PbCoMn2 (space group No. 44) was studied in ML-r2SCAN meta-GGA, where its ε2^inter(0.5 eV) equals 47.